Values estimated by a neural network (not first-principles results).

With ML-r2SCAN, we obtain for a (001)-oriented surface of RbAg3Sb2 [C2/m] a work function of 2.17 eV.
With ML-r2SCAN+rVV10 with HSE06 band edges, we obtain for ML TiS3 supported on Al(110) (remark: this method failed a lab check) an electron barrier of 0.12 eV.